Predictions of a model fitted to DFT for materials that may not exist (not simulated directly).

## Ag6Ge3P4S6(100) surface in P-1
ML-r2SCAN results
surface formation energy: 0.33 J m⁻²

## Li2Mg2US5 in C2/m
ML-r2SCAN results
effective mass of electrons: 6.7 m0